Estimates, from a fitted model

# ML-estimated high-frequency dielectric constant; ML-estimated Debye temperature Θ_D [K]; ML-estimated maximum zone-centre phonon frequency [cm⁻¹]; ML-estimated elastic modulus E [gigapascals]; ML-estimated thermal conductivity [W/(m K)]
In2Ge2O4Se: 6.6, 270, 673, 74, 1.77
Cs3MnRu2Cl11: 3.6, 150, 368, 20, 0.88
Be3P1.6As0.4: 9, 660, 672, 170, 12.8
AlI2: 4.2, 110, 426, 14, 1.60
AlSe (aluminum monoselenide): 6.3, 240, 445, 45, 14.3
PdCl4 (palladium tetrachloride): 5.2, 170, 427, 21, 3.26
Fe0.5Al0.5Mn1.9O4: 4.9, 550, 718, 170, 4.81
Ga2CoS4: 6.3, 290, 430, 63, 4.81
MnAg2Se2: 9, 180, 206, 46, 0.500
ZnN: 7.7, 450, 697, 170, 8.2
Mg0.26Nb1.74Pb1.83O6.39: 5.7, 300, 872, 100, 1.12
Sm2CuS4: 7.7, 290, 340, 90, 1.26
SrMg2As2: 7.5, 350, 271, 90, 5.8
NaPSe2: 5.9, 200, 400, 29, 1.50
CN0.799Li0.141: 2.7, 270, 2269, 18, 6.5
Al0.6208Ga0.0192C0.13Mn0.23N: 4.2, 620, 1416, 170, 8.1
Sc2W2O9: 4.7, 440, 921, 170, 4.67
Ba4Nd2CoBr16: 3.5, 160, 193, 28, 0.53
Ga0.5Si0.5: 20, 390, 380, 110, 10.1
NdRhS3: 12, 340, 358, 120, 2.48
Al0.3895Ga0.0205In0.05B0.54N: 4.2, 930, 1208, 310, 10.7
CaSiP2: 8, 380, 516, 78, 7.7
Fe1.27V0.73O3: 5.9, 470, 738, 130, 3.94
Mg3SiGe2P6: 8.0, 400, 470, 90, 11.9